Predictions of a model fitted to DFT for known or invented materials:

compound, space group, theory, elastic constant (C13) [GPa]
Ba2Au3GaAl4 intermetallic, #115, ML-r2SCAN meta-GGA, 57
Sr2Rh4YSb3 (strontium rhodium yttrium antimonide), #6, ML-r2SCAN meta-GGA, 74
InYNi2Al4 intermetallic, #38, ML-r2SCAN meta-GGA, 53
TbLuMnNi2Ge4, R3m, ML-r2SCAN meta-GGA, 65
MgFe2As2 (magnesium iron arsenide), #115, ML-r2SCAN meta-GGA, 50
Ba2Fe2Se2O9, #88, ML-r2SCAN meta-GGA, 39
Se11S18, P1, ML-r2SCAN+rVV10, 5
YSb3Li6, #166, ML-r2SCAN+rVV10, 11
NiRuSe4 (nickel ruthenium selenide), #14, ML-r2SCAN meta-GGA, 54
CoIrN2 (cobalt iridium nitride), #194, ML-r2SCAN meta-GGA, 164
Ba3GaSi3 (barium gallium silicide), #44, ML-r2SCAN meta-GGA, 22
HfNiZn4 intermetallic, #1, ML-r2SCAN meta-GGA, 85